Neural-network predictions for known or invented materials (not calculations):

In (101)/ML phosphorene by ML-r²SCAN+rVV10 with HSE06 band edges (remark: this method failed a lab check) => electron barrier 0.33 eV
trigonal Mg2SeTe (space group P3m1, no. 156), neutral magnesium monovacancy, Mg-rich by ML-r²SCAN+rVV10 => formation energy 4.41 eV
trigonal CaIrO6Si (space group P-31c, no. 163) by ML-r2SCAN => electronic permittivity 6.43
cubic In7P8Sc (space group F-43m, no. 216), scandium diffusing interstitially, ion charge: 3, path: the easiest by ML-r²SCAN on a learned potential's paths => migration barrier 1.50 eV
monoclinic SiTe3Tl2 (space group P21/c, no. 14), (001) surface by ML-r²SCAN+rVV10 => ionization potential 4.73 eV
amorphous Al17.5Si13.8B6O62.8 by ML-r²SCAN+rVV10 (remark: a learned potential made the glass) => density 2.50 g/cm³
monoclinic La3SbSe4Sr (space group Cm, no. 8), (31-3) surface, from the bulk band edges by ML-HSE06 => ionization potential 4.30 eV
orthorhombic AsCdInTe (space group Pca21, no. 29) by ML-r²SCAN+rVV10 => bulk modulus 49.1 GPa